Machine-learning estimates, not calculations

crystal & functional & remark & result \\
\hline
Ti(10$\bar{1}$0)/LuIr$_2$(111) interface & ML-predicted r2SCAN+rVV10 & - & work of separation per unit area 5.68 J m-2 \\
Fm-3m Th(100) on Pm-3m TmAu(111) & ML-predicted r2SCAN+rVV10 & - & work of separation per unit area 2.4 J m-2 \\
Sr$_2$ZnN$_2$(001)/ZnSe(110) interface & ML-predicted r2SCAN+rVV10 & - & work of separation per unit area 0.85 J m-2 \\
P63/mmc Tb(0001) on Fm-3m Rb2O(110) & ML-predicted r2SCAN+rVV10 & this method failed a lab check: work of separation & work of separation per unit area 1.15 J m-2 \\
CuPd(110)/delafossite-structured PdCoO$_2$(01$\bar{1}$1) & ML-predicted r2SCAN+rVV10 & this method has passed no lab check, and failed one on pairs that react & interface separation energy 2.41 J m-2 \\
Pd$_2$Si(10$\bar{1}$0)/Ra(110) interface & ML-predicted r2SCAN+rVV10 & - & work of separation per unit area 2.01 J m-2 \\
CuAlS$_2$(110)/GaP(110) interface & ML-predicted r2SCAN+rVV10 & - & work of separation per unit area 1.6 J m-2 \\
NiSb(10$\bar{1}$1)/RuSe$_2$(100) interface & ML-predicted r2SCAN+rVV10 & this method failed a lab check: work of separation & work of separation per unit area 1.57 J m-2 \\
Nb$_3$S$_4$(10$\bar{1}$0)/YB$_4$(001) interface & ML-predicted r2SCAN+rVV10 & - & work of separation per unit area 2.23 J m-2 \\
Cu(001)/TiSi$_2$(111) (C54 type) & ML-predicted r2SCAN+rVV10 & this method has passed no lab check, and failed one on pairs that react & interface separation energy 2.93 J m-2 \\
HoS(100)/HfW$_2$(110) interface & ML-predicted r2SCAN+rVV10 & - & work of separation per unit area 2.55 J m-2 \\
SrMg$_2$As$_2$(0001)/SrCl$_2$(111) interface & ML-predicted r2SCAN+rVV10 & - & work of separation per unit area 0.28 J m-2 \\
SrHBr(001)/NdOCl(001) interface & ML-predicted r2SCAN+rVV10 & - & work of separation per unit area 0.56 J m-2 \\
CaSO$_4$(010)/SiC(100) [F$\bar{4}$3m] interface & ML-predicted r2SCAN+rVV10 & - & work of separation per unit area 0.8 J m-2 \\
CuTe(001)/In$_2$Ge$_2$O$_7$(110) interface & ML-predicted r2SCAN+rVV10 & this method failed a lab check: work of separation & work of separation per unit area 0.33 J m-2 \\
CaMg$_2$Sb$_2$(0001)/TlBr(110) interface & ML-predicted r2SCAN+rVV10 & - & work of separation per unit area 0.64 J m-2 \\
LuNbO$_4$(010)/RbAlF$_4$(001) interface & ML-predicted r2SCAN+rVV10 & - & work of separation per unit area 0.21 J m-2 \\
Na$_2$Se(111)/rhombohedral Al$_2$O$_3$(0001) interface & ML-predicted r2SCAN+rVV10 & - & work of separation per unit area 1.82 J m-2 \\
CuPN$_2$(101)/CaHI(001) interface & ML-predicted r2SCAN+rVV10 & - & work of separation per unit area 0.44 J m-2 \\
HgPo(100)/BeO(10$\bar{1}$0) interface & ML-predicted r2SCAN+rVV10 & this method failed a lab check: work of separation & work of separation per unit area 0.37 J m-2 \\
Cu(111)/AlPO$_4$(0001) interface & ML-predicted r2SCAN+rVV10 & this method failed a lab check: work of separation & work of separation per unit area 1.08 J m-2 \\
V$_3$Sb(110)/Mo$_5$Si$_3$(110) interface & ML-predicted r2SCAN+rVV10 & - & work of separation per unit area 5.41 J m-2 \\
Cr$_5$B$_3$(101)/Ti$_5$Al$_2$C$_3$(0001) interface & ML-predicted r2SCAN+rVV10 & - & work of separation per unit area 5.23 J m-2 \\
TiN(001)/Ca-ended orthorhombic perovskite-structured CaTiO$_3$(010) & ML-predicted r2SCAN+rVV10 & this method failed a lab check: a work of adhesion's change between two substrates & interface separation energy 0.95 J m-2 \\